Estimated by a model fitted to DFT

Crystal	Space group	Case	Method	Migration barrier [eV]
Ge	Fd-3m, no. 227	C_i diffusion, diamond-cubic, 1- charge state	estimated r2SCAN	0.48
MoS2	P63/mmc, no. 194	I_i diffusion, bulk 2H, 1+ charge state	ML-predicted r2SCAN	0.67
La2O3	P-3m1	Au migration by the interstitial mechanism, hexagonal, charge +3	ML-estimated r2SCAN	1.44
In2O3	Ia-3, no. 206	diffusion of the I_O-v_O complex, bixbyite, 1+ charge state	surrogate r2SCAN	3.08
Cu2O	Pn-3m, no. 224	Y_i diffusion, cuprite, 3+ charge state	ML-predicted r2SCAN	0.6
ZnTe	F-43m, no. 216	diffusion of the S_Te-v_Te complex, zinc-blende, neutral charge state	ML-estimated r2SCAN	1.93
GeO2	P3121, no. 152	Co_i diffusion, α-quartz, 1+ charge state	estimated r2SCAN	0.3
ZrO2	P42/nmc	Ti migration by the interstitial mechanism, tetragonal, charge +3	surrogate r2SCAN	2.41